Surrogate-model predictions

ML-estimated HSE06 run on beta-Ga2O3 (C2/m), nearest-neighbor pair of a Ti_Ga substitution and an iron atom occupying a gallium site (remark: shallow levels aren't counted) finished: ε(0/-1) above the valence band maximum = 4.04 eV
ML-HSE06 run on polar orthorhombic HfO2, Cd_Hf substitution next to W substituting for Hf (remark: shallow levels aren't counted) finished: position of the -2/-3 level above the VBM = 5.1 eV
ML-HSE06 run on theta-Al2O3, vacancy on the O site beside a Cd atom occupying an Al site (remark: shallow levels aren't counted) finished: location of ε(+1/-1) above the valence band edge = 3.55 eV
surrogate HSE06 run on wurtzite GaN, complex of a C_i interstitial and a Li atom at an interstitial site (remark: shallow levels aren't counted) finished: E(+1/0) − E_VBM = 2.31 eV
ML-estimated HSE06 run on BN (F-43m), Ga_B-Mg_B complex (remark: shallow levels aren't counted) finished: ε(+1/0) − E_V = 0.29 eV
ML-predicted HSE06 run on HfZrO4 (Pc), one Al atom in place of a host Hf atom adjacent to a single Li atom replacing Hf, an ordered alloy (remark: shallow levels aren't counted) finished: thermodynamic charge transition level (-2/-4) from the valence band = 2.05 eV
ML-predicted HSE06 run on low quartz (SiO2), nearest-neighbour configuration of the S_O substitutional defect and Re at a site normally held by Si (remark: shallow levels aren't counted) finished: (+3/+2) level measured from the valence band maximum = 0.62 eV
ML-estimated HSE06 run on rutile TiO2 (P42/mnm), one Cl atom in an interstitial position adjacent to substitutional Sc on the Ti site (remark: shallow levels aren't counted) finished: transition level above valence band (0/-1) = 2.09 eV